# Approximate values from a learned model (not calculations)

When SiB0.909C1.273N1.364 glass (2.934 g/cm3) is calculated with ML-r²SCAN+rVV10 (remark: a learned potential made the glass), the elastic modulus is 317 GPa.